ML-r²SCAN+rVV10 with HSE06 band edges gives monolayer arsenene on NbC(100) (remark: this method failed a lab check) an electron barrier of 0.29 eV.
ML-r²SCAN gives lanthanum monotelluride/AlGaN2(0001) an interface energy of 1.09 J/m².
ML-r²SCAN gives Er5Si3/silicon(111), with segregated Sb an interface energy of 0.34 J/m².
ML-r²SCAN+rVV10 gives ReTe6VW [#176] (temperature: 300) a mean lattice thermal conductivity with one isotope of each element at 300 K by the Boltzmann equation in r2SCAN of 8.5 W/(m K).